Predictions of a model fitted to DFT (not simulated directly):

We ran ML-r2SCAN+rVV10 on K₃Y₃AgMgGaSe₃S₆ (#1) (at 300 K) and found that its heat-capacity-weighted mean anharmonic linewidth relative to frequency (%) is 3.70. We ran ML-r²SCAN on Cu2Ge2TeS3 (C2) and found that its Young's modulus of elasticity is 78 GPa.